ML-r2SCAN+rVV10 with HSE06 band edges predicts that the SrBiO3(10-1) [P21/c]/CuCrO2(1-102) [R-3m] interface has a valence band discontinuity ΔEv (positive if higher in SrBiO3) of 0.22 eV.
an ML model of a learned potential predicts that melt-quenched amorphous MgO-GeO2-La2O3-TiO2 (18.2 mol% GeO2, 7 mol% La2O3 and 4.3 mol% TiO2, balance MgO) has a density ρ of 3.89 g cm⁻³.
ML-DFT-HSE06 gives ScNH2 [Pmc21] an estimated bandgap of 2.63 eV.
ML-r2SCAN+rVV10 gives Rh(111) in contact with TaN-terminated Ta2N(−12−11) (ε-Fe2N type) (remark: this method failed a lab check) an interfacial work of separation of 5.09 J/m2.